Machine-learning estimates for known or invented materials:

We ran ML-r²SCAN+rVV10 on Ru as a dilute alloying solute in Sb (elemental antimony) (#166) and found that its heat of solution with respect to the pure elemental solute is 1.32 eV.
When cubic LuMg(111) grown on D019 Ti3Al(0001) is calculated with ML-r²SCAN+rVV10 (remark: this method failed a lab check), the work of separation W_sep is 2.69 J/m2.
When a-SiO2/(B,Cs)Ox/a-HfO2 (B:Cs = 75:25 in the interlayer) is calculated with ML-r2SCAN meta-GGA (remark: a learned potential made the glass; this method failed a lab check; the HfO2 is largely crystalline), the threshold-voltage change (ΔVTH) is -0.968 V.
We ran ML-r²SCAN+rVV10 with HSE06 band edges on the Os(10-10)/monolayer ZrNCl contact (remark: this method failed a lab check) and found that its electron Schottky barrier is 0.21 eV.
We ran ML-r²SCAN+rVV10 on (B2O3)0.244(Al2O3)0.237(TiO2)0.311(SiO2)0.207 glass (remark: a learned potential made the glass) and found that its energy of formation is -2.95 eV atom⁻¹.
When ordered Sr0.5Ca0.5Dy2O4 (#26) is calculated with ML-PBE0, the total (electronic + ionic) dielectric constant is 21.2.
We ran ML-r²SCAN+rVV10 on amorphous W59Ge23Ga18 oxide (remark: a learned potential made the glass) and found that its density is 4.95 g/cm3.
When a neutral O vacancy in C9H13NO6S (P21) (O-rich) is calculated with ML-r2SCAN meta-GGA, the defect formation enthalpy ΔHf is 2.08 eV.
When Fm-3m Ag(100) on F-43m BN(110) is calculated with ML-r²SCAN+rVV10 with HSE06 band edges (remark: this method failed a lab check), the electron Schottky barrier is 1.91 eV.
We ran ML-HSE06 hybrid DFT on Rb2RhOCl5 (P-1) and found that its ε∞ is 3.11.
We ran ML-r2SCAN meta-GGA on YGa7N8 (Cm) and found that its orientation-averaged linear expansion coefficient α(300 K) is 4.0 ppm/K.
When a Li-for-Sr substitution (Li_{Sr}) in SrCa2RuH8 (#164) (in the growth that favours it most) is calculated with ML-r²SCAN with HSE06 band edges (remark: further charges may be stable), the formation energy ΔEf with the Fermi level at the center of the bandgap is 1.91 eV.
We ran ML-r²SCAN+rVV10 on K2ZnHfTe4 (I-42m) (temperature: 300) and found that its lattice contribution to the thermal conductivity at 300 K (directional average, single isotope per element, r2SCAN + BTE) is 0.82 W m-1 K-1.
We ran ML-r²SCAN+rVV10 on the TiN(110)/monolayer α-In2Se3 (tetrahedral In down) contact and found that its work per unit area to rigidly separate the interface is 2.77 J/m2.
We ran ML-r²SCAN+rVV10 on Rb2KIrBr6 (#87) and found that its K0 is 18.9 GPa.
We ran ML-r2SCAN meta-GGA on (SiO2)0.413(La2O3)0.161(SrO)0.297(Al2O3)0.129 glass (remark: a learned potential made the glass) and found that its static dielectric constant ε0 is 12.0.
When an Al-for-Si substitution (Al_{Si}) in ordered ZnSiAs1.5P0.5 (#5) is calculated with ML-DD-RSH-CAM (remark: further charges may be stable), the ε(0/−) − Ev is 0.01 eV.
We ran ML-r2SCAN meta-GGA on Na2P2S6 (#11) and found that its shear modulus μ is 5.8 GPa.
We ran ML-r²SCAN+rVV10 on Rb2Te2(010) (#55) (from the bulk band edges) and found that its ionization potential is 2.92 eV.
We ran ML-r2SCAN meta-GGA on V9Co2 (C2/m) and found that its E_f is -0.08 eV atom⁻¹.
We ran ML-r2SCAN meta-GGA on the W_Ta + Ta_W antisite pair in TaW4Si9P (#107) (charge: 0) and found that its antisite pair formation energy (nearby sites) is 0.04 eV.
When the TaC(100)/monolayer Sb2Te3 contact is calculated with ML-r²SCAN+rVV10, the work per unit area to rigidly separate the interface is 0.75 J/m2.
We ran ML-r2SCAN meta-GGA on Ca4Tl2O7 (#14) and found that its total (electronic + ionic) dielectric constant is 21.6.
We ran ML-RPBE on Pd6Sn2Ge(201) (#62) and found that its RPBE ΔE_ads(*H) is -0.28 eV.
When V2WCr3 (#65) is calculated with ML-r2SCAN meta-GGA, the E_f is 0.06 eV atom⁻¹.
When a Ni(001)/W2C(101) (ζ-Fe2N structure) stack is calculated with ML-r²SCAN+rVV10 (remark: this method failed a lab check), the work of separation W_sep is 4.49 J/m2.
When P-3m1 CaMg2Sb2(10-11) on C2/c Pd5B2(100) is calculated with ML-r²SCAN+rVV10 (remark: this method failed a lab check), the work of separation W_sep is 1.96 J/m2.
When SnZr2O6(110) (#15) (from the bulk band edges) is calculated with ML-HSE06 hybrid DFT, the ionization potential is 7.91 eV.
When the In0.8125Ga0.1875As0.3125P0.6875/Al0.4375Ga0.5625P0.1875Sb0.8125 heterojunction, pseudomorphic on InP(001) is calculated with ML-HSE06 + SOC (remark: this method failed a lab check), the valence-band edge of In0.8125Ga0.1875As0.3125P0.6875 above that of Al0.4375Ga0.5625P0.1875Sb0.8125 is -0.72 eV.
We ran ML-HSE06 hybrid DFT on Rb3NbTe4 (#217) and found that its estimated band gap is 1.71 eV.
We ran ML-r²SCAN with HSE06 band edges on a vacant Se site (Va_{Se}) in SrYCuSe3 (#63) (in the growth that favours it most) (remark: further charges may be stable) and found that its formation energy ΔEf with the Fermi level at the center of the bandgap is 2.84 eV.
When NaAgMnBr4 (#74) is calculated with ML-r²SCAN+U+rVV10, the hole effective mass is 2.21 m0.